Surrogate-model predictions

ML-HSE gives a P-for-O substitution neighboring an interstitial Li atom (P_O–Li_i) in m-hafnium oxide a binding energy (positive if they attract) (Fermi level at the conduction band's bottom) of 0.27 eV.